Surrogate-model predictions

| formula | symmetry | case | method | result |
|---|---|---|---|---|
| 4H-SiC | - | F_Si-P_Si complex | surrogate HSE06 | pair binding energy for a Fermi level at the conduction band's bottom 1.96 eV |
| β-Ga2O3 | C2/m | niobium at a gallium site next to a scandium atom occupying a gallium site | ML-predicted HSE06 | binding energy in the neutral charge state 0.12 eV |
| θ-Al2O3 | - | P_O-Co_i complex | ML-HSE06 | binding energy (positive if they attract) (P_O(0) + Co_i(+1) → P_O–Co_i(+1)) 1.33 eV |
| monoclinic hafnium dioxide | P2_1/c | Hf-site vacancy next to an interstitial vanadium atom | ML-hybrid DFT (HSE06) | binding energy Eb (isolated defects minus complex) for V_{Hf}′′ + vanadium_{i}^{•••} ⇌ (V_{Hf}-vanadium_{i})^{•} 4.8 eV |
| α-quartz SiO2 | - | nearest-neighbour configuration of one Al atom in place of a host Si atom and a single Si vacancy | ML-HSE06 | complex binding energy with E_F at the conduction band's bottom -2.17 eV |